- tetragonal CaGeO4Zn (P4122): ML-r2SCAN meta-GGA maximum piezoelectric coupling k² for the thickness mode 0.03 %